amorphous silicon lanthanum titanium oxynitride (Si$_{0.76}$La$_{0.19}$Ti$_{0.05}$O$_{0.953}$N$_{0.635}$) by ML-r2SCAN meta-GGA (remark: a learned potential made the glass) -> formation energy E$_f$ -2.29 eV atom⁻¹
InSe(0001) [P6$_3$/mmc] on tetragonal CuGaS$_2$(110) by ML-r2SCAN+rVV10 with HSE06 band edges -> band offset VBM(film) − VBM(substrate) 0.27 eV
Y$_2$O$_3$ in Pnma, Se$_{\mathrm{O}}$, in the growth regime where the defect forms most readily by ML-r2SCAN with HSE06 band edges (remark: further charges may be stable) -> ΔH$_f$ (E$_F$ = E$_{VBM}$ + E$_g$/2) 2.44 eV
Ca$_5$BaTe$_6$ in C2/m by ML-r2SCAN and r2SCAN+rVV10 -> static dielectric constant 11.7
NiMgAs$_2$O$_7$ in C2 by ML-PBEsol+U (remark: without LO-TO splitting) -> highest phonon wavenumber at q = 0 (without LO–TO splitting) 907 cm⁻¹
SrBaLi$_3$PN$_4$ in P2$_1$ by ML-r2SCAN meta-GGA -> optical permittivity ε$_{opt}$ 4.93
Nb2Ni3Ge in P63/mmc, (10-10) surface by ML-r2SCAN meta-GGA -> surface formation energy 2.41 J m⁻²
Ru$_3$O$_7$ in C2/c by ML-r2SCAN+rVV10 -> formation energy per atom -1.07 eV atom⁻¹
BiAlO$_3$/AgSbO$_3$ interface, pseudomorphic on AgTaO$_3$(001) by an ML model of a dielectric-dependent hybrid + SOC (remark: this method failed a lab check) -> band offset VBM(first layer) − VBM(second layer) -0.05 eV
Pt$_3$O$_5$ in P1 by ML-r2SCAN meta-GGA -> plasma frequency ω$_p$ 0.87 eV
cubic Cu$_3$Au(111) on a tetragonal CdSnAs$_2$(110) substrate by ML-r2SCAN+rVV10 (remark: this method failed a lab check) -> ideal work of separation 1.57 J m⁻²
Ni$_3$Ac$_4$Sr$_8$O$_{27}$ in R-3 by ML-r2SCAN meta-GGA -> conduction-band effective mass 6.9 m_0
Ru$_3$Nb$_2$Ta$_2$O$_{14}$ in P4$_2$/mnm by ML-r2SCAN meta-GGA -> estimated band gap E$_g$ 0.00 eV
Ga$_3$Ni$_2$Cr$_4$C$_3$ in P-1 by ML-r2SCAN meta-GGA -> plasma frequency ω$_p$ 1.81 eV
Ba2CaRuSb3 in Cmcm by ML-r2SCAN meta-GGA -> formation energy per atom -0.86 eV atom⁻¹
amorphous Ga62Si15Sn13Nb10 oxide by ML-r2SCAN meta-GGA (remark: a learned potential made the glass) -> zero-frequency dielectric constant 11.0